Machine-learning estimates (not simulated directly):

La3MgAlS7 (P63), at 300 K
functional: ML-r2SCAN
lattice component of thermal diffusivity: 1.41 mm²/s

monoclinic WMoO3S (P2_1, No. 4), at a temperature of 300 K
functional: ML-r2SCAN+rVV10
lattice component of thermal diffusivity: 8.2 mm²/s

hexagonal Sc3MgAlS7 (P6_3, No. 173), at a temperature of 300 K
functional: ML-r2SCAN
lattice component of thermal diffusivity: 1.42 mm²/s

monoclinic Ca2Al2O5 (P2_1/c, No. 14), at a temperature of 300 K
functional: ML-r2SCAN
lattice component of thermal diffusivity: 1.70 mm²/s

trigonal RuS2 (P3, No. 143), at a temperature of 300 K
functional: ML-r2SCAN
lattice component of thermal diffusivity: 12.3 mm²/s

rhombohedral RbYO2 (R-3m, No. 166), at a temperature of 300 K
functional: ML-r2SCAN
lattice component of thermal diffusivity: 3.80 mm²/s

monoclinic Ba2GeS5 (Cm, No. 8), at a temperature of 300 K
functional: ML-r2SCAN+rVV10
lattice component of thermal diffusivity: 0.53 mm²/s

orthorhombic Na3La2(BO3)3 (Amm2, No. 38), at a temperature of 300 K
functional: ML-r2SCAN
lattice component of thermal diffusivity: 0.54 mm²/s

monoclinic Ag2BeSiTe2S2 (C2, No. 5), at a temperature of 300 K
functional: ML-r2SCAN
lattice component of thermal diffusivity: 0.58 mm²/s

hexagonal Li8TeO6 (P6_3cm, No. 185), at a temperature of 300 K
functional: ML-r2SCAN
lattice component of thermal diffusivity: 1.19 mm²/s

cubic Na6HgCl8 (Fm-3m, No. 225), at a temperature of 300 K
functional: ML-r2SCAN+rVV10
lattice component of thermal diffusivity: 0.68 mm²/s

trigonal SrMg2S3 (P-3m1, No. 164), at a temperature of 300 K
functional: ML-r2SCAN
lattice component of thermal diffusivity: 2.04 mm²/s